Compound	Functional	Remark	Mass density ρ_m [g/cm^3]
amorphous Si63Ca37 oxynitride with 72% N	ML-r²SCAN+rVV10	a learned potential made the glass	2.95
a-Zn32Te50Se18	ML-r²SCAN+rVV10	a learned potential made the glass	5.31
W61Cu25Al14 metallic glass	ML-r2SCAN meta-GGA	a learned potential made the glass	14.72
amorphous B43Zr25Hf21Y11 oxide	ML-r²SCAN+rVV10	a learned potential made the glass	5.20
Fe86B9Ta5 metallic glass	ML-r2SCAN meta-GGA	a learned potential made the glass	8.26
amorphous 38.9Ta2O5-36.1GeO2-16.7SiO2-8.3HfO2 (mol%)	ML-r²SCAN+rVV10	a learned potential made the glass	6.07
amorphous 87HfO2-13Sc2O3 (mol%)	ML-r²SCAN+rVV10	a learned potential made the glass	8.41
amorphous 72.9HfO2-10.5Y2O3-16.6ZrO2 (mol%)	ML-r²SCAN+rVV10	a learned potential made the glass	8.13
a-Hf0.58Zr0.26La0.16O1.493N0.284	ML-r²SCAN+rVV10	a learned potential made the glass	7.99
a-Ge40Al14S46	ML-r²SCAN+rVV10	a learned potential made the glass	3.48
amorphous Si44Y33Mg23 oxide	ML-r²SCAN+rVV10	a learned potential made the glass	3.64
a-As42B35Se23	ML-r²SCAN+rVV10	a learned potential made the glass	4.33